| Formula | Space group | Case | Theory | Result |
|---|---|---|---|---|
| Zn2Mn(AsO4)2 | P-1 | - | ML-r²SCAN+U | mh 13.4 m₀ |
| Y2MgSe4 | Pnma | temperature: 300 | ML-r²SCAN+rVV10 | mean κ_lat at room temperature with no phonon–isotope scattering (r2SCAN phonon BTE) 3.00 W/m-K |